Estimates for ideal, clean interfaces

surrogate r²SCAN+rVV10 predicts that a cubic TiC(100)/hexagonal Ta2AlC(0001) junction has an interfacial work of separation of 4.42 J/m2.
surrogate r²SCAN+rVV10 predicts that an oP10-CrB4(001)/orthorhombic RuB2(001) junction has an interfacial work of separation of 4.73 J/m2.
surrogate r²SCAN+rVV10 gives a hexagonal NbSe2(0001)/half-Heusler ZrCoBi(110) junction (remark: this method failed a lab check: work of separation) an interfacial work of separation of 1.5 J/m2.
surrogate r²SCAN+rVV10 gives a fcc Au(100)/γ-AgI(100) junction (remark: this method failed a lab check: work of separation) an interfacial work of separation of 0.86 J/m2.
surrogate r²SCAN+rVV10 gives a cubic LaMg2(111)/CaCu5-type YCo5(10-10) junction an interfacial work of separation of 3.54 J/m2.
surrogate r²SCAN+rVV10 predicts that C2/m Ni3Sn4(100) on P-6m2 TaN(10-11) has an interfacial work of separation of 3.77 J/m2.
surrogate r²SCAN+rVV10 gives Pb(111) deposited on VSi-terminated V3Si(001) (remark: this method has passed no lab check, and failed one on pairs that react) an interfacial work of separation of 2.09 J/m2.
surrogate r²SCAN+rVV10 predicts that a cubic SrMg(110)/cubic InP(110) junction (remark: this method failed a lab check: work of separation) has an interfacial work of separation of 1.87 J/m2.
surrogate r²SCAN+rVV10 gives Ag(001) deposited on N-terminated Ta2N(0001) (remark: this method has passed no lab check, and failed one on pairs that react) an interfacial work of separation of 1.38 J/m2.
surrogate r²SCAN+rVV10 predicts that a β-W(100)/orthorhombic MgTi2O5(110) junction (remark: this method failed a lab check: work of separation) has an interfacial work of separation of 2.17 J/m2.
surrogate r²SCAN+rVV10 predicts that a pyrochlore Bi2Ru2O7(100)/rutile IrO2(110) junction has an interfacial work of separation of 1.84 J/m2.
surrogate r²SCAN+rVV10 gives an orthorhombic V3B4(001)/rhombohedral HgIn(01-12) junction an interfacial work of separation of 2.92 J/m2.
surrogate r²SCAN+rVV10 predicts that a hexagonal Sc5Si3(10-10)/tetragonal AlInP2(100) [zincblende (110)] junction (remark: this method failed a lab check: work of separation) has an interfacial work of separation of 2.19 J/m2.
surrogate r²SCAN+rVV10 predicts that P63/mmc Ti(10-11) on I-42d AgAlSe2(110) (remark: this method failed a lab check: work of separation) has an interfacial work of separation of 2.61 J/m2.
surrogate r²SCAN+rVV10 predicts that I4/mmm Gd2BiO2(001) on Cmc21 ZrGeTe4(010) (remark: this method failed a lab check: work of separation) has an interfacial work of separation of 2.02 J/m2.
surrogate r²SCAN+rVV10 gives an orthorhombic CoGe2(110)/tetragonal Cs2HgO2(110) junction (remark: this method failed a lab check: work of separation) an interfacial work of separation of 0.96 J/m2.
surrogate r²SCAN+rVV10 gives P-3m1 Sm2O2S(0001) on P42/mnm SnO2(100) an interfacial work of separation of 1.43 J/m2.
surrogate r²SCAN+rVV10 predicts that Co(0001) on ZrC(001) (rock salt structure) (remark: this method has passed no lab check, and failed one on pairs that react) has an interfacial work of separation of 2.99 J/m2.
surrogate r²SCAN+rVV10 predicts that a tetragonal PdHg(101)/rhombohedral Ni3Se2(10-11) junction has an interfacial work of separation of 1.23 J/m2.
surrogate r²SCAN+rVV10 gives a fcc Pt(110)/TiSi2(010) (Cmcm) junction an interfacial work of separation of 4.84 J/m2.
surrogate r²SCAN+rVV10 gives a bcc Cr(100)/hexagonal BaAgP(10-12) junction (remark: this method failed a lab check: work of separation) an interfacial work of separation of 1.55 J/m2.
surrogate r²SCAN+rVV10 gives a hexagonal Hf2S(0001)/xenotime TbPO4(110) junction (remark: this method failed a lab check: work of separation) an interfacial work of separation of 2 J/m2.
surrogate r²SCAN+rVV10 gives a monoclinic As2Se3(010)/trigonal Te(10-10) junction an interfacial work of separation of 0.32 J/m2.
surrogate r²SCAN+rVV10 gives a TaN(10-10) (P-6m2)/cubic BP(100) junction (remark: this method failed a lab check: work of separation) an interfacial work of separation of 1.95 J/m2.